Machine-learning estimates for materials that may not exist:

Q: What does ML-r2SCAN give for rhombohedral RbHf2(AsO4)3 in R-3c, #167 (temperature: 300)?
A: The isotopically pure average lattice thermal conductivity at 300 K (r2SCAN, BTE) is 1.28 W/(m·K).

Task: estimate the ML-r2SCAN result for the (100) surface of LaPd2Zn5 in Immm.
Answer: surface energy 1.09 J m-2

Q: What does ML-r2SCAN+rVV10 give for amorphous H0.51B0.4Mg0.09 (1.886 g/cc) (remark: a learned potential made the glass)?
A: The formation energy E_f is -0.09 eV atom⁻¹.

Task: estimate the ML-r2SCAN result for the tetragonal Y4AuZn3 (001) surface in P4/mmm, #123.
Answer: E_vac − EF 3.94 eV

Q: What does ML-PBEsol give for the (211) surface of YZn7Te9Au in P-1?
A: The surface energy is 0.31 J m-2.

Task: estimate the ML-HSE06 result for orthorhombic CsBeScTe3 in Cmcm, #63.
Answer: predicted energy band gap 1.60 eV

Task: estimate the ML-r2SCAN+U result for monoclinic Ni2Ge3O8 in P21/c, #14 (remark: without LO-TO splitting).
Answer: maximum zone-center phonon frequency (no LO-TO splitting) 816 cm-1

Task: estimate the ML model of the study of adsorption in HSE06 (starting from r2SCAN's structures) result for the (001) surface of Sn2AlGe3 in Amm2.
Answer: hydrogen adsorption energy calculated with the HSE06 hybrid functional -0.25 eV

Q: What does ML-r2SCAN give for orthorhombic Pd6AuAl5 in Immm, #71?
A: The predicted energy band gap is 0.00 eV.

Q: What does ML-r2SCAN give for cubic Rh3PdAl4 in Im-3m, #229?
A: The bare plasma frequency ωpl is 5.34 eV.

Task: estimate the ML-r2SCAN result for tetragonal TiV2Al in P4mm, #99.
Answer: compression modulus 118 GPa

Q: What does ML-r2SCAN+U give for monoclinic Ac2CeCu2SbS12 in P21/c, #14 (absolute temperature 300 K)?
A: The lattice thermal conductivity without isotope scattering is 1.00 W/(m·K).

Task: estimate the ML-r2SCAN result for the (221) surface of Sr9Sc6P2O22 in P-43m (from the bulk band edges).
Answer: VBM depth below vacuum 2.89 eV

Q: What does an ML model of a learned potential give for amorphous As16Sb16Ge3S65?
A: The density ρ is 3.30 g/cm3.

Task: estimate the ML-r2SCAN result for amorphous SiO2/HfO2 with an oxide layer of 75% P and 25% Al (remark: a learned potential made the glass; this method failed a lab check; the HfO2 is largely crystalline).
Answer: threshold-voltage change (ΔVTH) -0.281 V

Q: What does ML-r2SCAN with hybrid band edges give for amorphous AlNdO3 on InGaP2 (remark: a learned potential made the glass; this method failed a lab check; 4f levels left out)?
A: The conduction band offset (insulator minus the semiconductor) is 2.05 eV.

Task: estimate the ML-PBE0 result for C18H16O5S in P-1.
Answer: low-frequency dielectric constant 3.74

Q: What does ML-r2SCAN+rVV10 give for bilayer NbCo2S3 (remark: this method failed a lab check)?
A: The work of separation is 0.347 J m-2.

Q: What does ML-r2SCAN give for monoclinic TiGe2O6 in C2, #5?
A: The electronic dielectric permittivity εel (r2SCAN meta-GGA) is 2.94.

Task: estimate the ML-r2SCAN with HSE06 band edges result for interstitial O in SrZn3O4 in P21 (in the growth that favours it most) (remark: further charges may be stable).
Answer: defect formation energy at mid-gap 1.97 eV

Task: estimate the ML-r2SCAN+rVV10 result for RhSb2 in Pnnm.
Answer: compression modulus 118 GPa

Q: What does ML-r2SCAN give for the rhombohedral Sc3TaO6 (01-12) surface in R-3, #148?
A: The surface energy is 1.25 J m-2.

Task: estimate the ML-r2SCAN+U+rVV10 result for tetragonal K2HfNb2O9 in P42/m, #84.
Answer: shear modulus 52 GPa

Q: What does ML-r2SCAN+rVV10 with HSE06 band edges give for K(110) deposited on Al2O3(100) (β-gallia type)?
A: The Schottky barrier Φn is 0.93 eV.